amorphous Ga52Si28Y20 oxynitride with 50% N / ML-r2SCAN with HSE06's shift (remark: a learned potential made the glass; this method failed a lab check) / predicted band gap energy by the Tauc method: 3.61 eV
melt-quenched amorphous 76.8MgO–8.1K2O–15.1SiO2 (mol%) / ML-r2SCAN with HSE06's shift (remark: a learned potential made the glass; this method failed a lab check) / predicted band gap energy by the Tauc method: 4.52 eV
melt-quenched amorphous In23S56Te21 / ML-r2SCAN with HSE06's shift (remark: a learned potential made the glass; this method failed a lab check) / predicted band gap energy by the Tauc method: 1.09 eV
melt-quenched amorphous Zn47Se53 / ML-r2SCAN with HSE06's shift (remark: a learned potential made the glass; this method failed a lab check) / predicted band gap energy by the Tauc method: 2.03 eV
a-As11Ga79Ag10 / ML-r2SCAN with HSE06's shift (remark: a learned potential made the glass; this method failed a lab check) / predicted band gap energy by the Tauc method: 0.90 eV
amorphous Si70Ta30 oxide / ML-r2SCAN with HSE06's shift (remark: a learned potential made the glass; this method failed a lab check) / predicted band gap energy by the Tauc method: 5.36 eV
amorphous Ge15As9Te76 / ML-r2SCAN with HSE06's shift (remark: a learned potential made the glass; this method failed a lab check) / predicted band gap energy by the Tauc method: 0.63 eV
melt-quenched amorphous 64.6SiO2–18.6P2O5–5.6La2O3–11.2CaO (mol%) / ML-r2SCAN with HSE06's shift (remark: a learned potential made the glass; this method failed a lab check) / predicted band gap energy by the Tauc method: 6.88 eV
melt-quenched amorphous 89BaO–11GeO2 (mol%) / ML-r2SCAN with HSE06's shift (remark: a learned potential made the glass; this method failed a lab check) / predicted band gap energy by the Tauc method: 3.65 eV
melt-quenched amorphous 72HfO2–28TeO2 (mol%) / ML-r2SCAN with HSE06's shift (remark: a learned potential made the glass; this method failed a lab check) / predicted band gap energy by the Tauc method: 4.12 eV
melt-quenched amorphous 69.5Nb2O5–30.5HfO2 (mol%) / ML-r2SCAN with HSE06's shift (remark: a learned potential made the glass; this method failed a lab check) / predicted band gap energy by the Tauc method: 4.21 eV
amorphous Ge20As16Si15Se49 / ML-r2SCAN with HSE06's shift (remark: a learned potential made the glass; this method failed a lab check) / predicted band gap energy by the Tauc method: 1.41 eV
melt-quenched amorphous 46TiO2–35ZrO2–13SiO2–6GeO2 (mol%) / ML-r2SCAN with HSE06's shift (remark: a learned potential made the glass; this method failed a lab check) / predicted band gap energy by the Tauc method: 4.30 eV
amorphous Al55Zr36Lu9 oxide / ML-r2SCAN with HSE06's shift (remark: a learned potential made the glass; this method failed a lab check) / predicted band gap energy by the Tauc method: 5.45 eV
melt-quenched amorphous 64MgO–36ZrO2 (mol%) / ML-r2SCAN with HSE06's shift (remark: a learned potential made the glass; this method failed a lab check) / predicted band gap energy by the Tauc method: 5.27 eV
melt-quenched amorphous 35.7Al2O3–60.1SiO2–4.2Ta2O5 (mol%) / ML-r2SCAN with HSE06's shift (remark: a learned potential made the glass; this method failed a lab check) / predicted band gap energy by the Tauc method: 5.79 eV
amorphous Mo58Zr42 oxide / ML-r2SCAN with HSE06's shift (remark: a learned potential made the glass; this method failed a lab check) / predicted band gap energy by the Tauc method: 4.04 eV
melt-quenched amorphous 45.9Ta2O5–37.6BaO–12HfO2–4.5Bi2O3 (mol%) / ML-r2SCAN with HSE06's shift (remark: a learned potential made the glass; this method failed a lab check) / predicted band gap energy by the Tauc method: 4.76 eV
melt-quenched amorphous As29Ge71 / ML-r2SCAN with HSE06's shift (remark: a learned potential made the glass; this method failed a lab check) / predicted band gap energy by the Tauc method: 0.48 eV
melt-quenched amorphous Lu32As19S32Te17 / ML-r2SCAN with HSE06's shift (remark: a learned potential made the glass; this method failed a lab check) / predicted band gap energy by the Tauc method: 1.76 eV
melt-quenched amorphous 71Na2O–29Nb2O5 (mol%) / ML-r2SCAN with HSE06's shift (remark: a learned potential made the glass; this method failed a lab check) / predicted band gap energy by the Tauc method: 4.54 eV
melt-quenched amorphous 71.7SiO2–15.6Al2O3–12.7ZrO2 (mol%) / ML-r2SCAN with HSE06's shift (remark: a learned potential made the glass; this method failed a lab check) / predicted band gap energy by the Tauc method: 5.85 eV
melt-quenched amorphous 61.7Nb2O5–25.2La2O3–13.1TiO2 (mol%) / ML-r2SCAN with HSE06's shift (remark: a learned potential made the glass; this method failed a lab check) / predicted band gap energy by the Tauc method: 4.36 eV
melt-quenched amorphous 51.5Y2O3–48.5SiO2 (mol%) / ML-r2SCAN with HSE06's shift (remark: a learned potential made the glass; this method failed a lab check) / predicted band gap energy by the Tauc method: 5.88 eV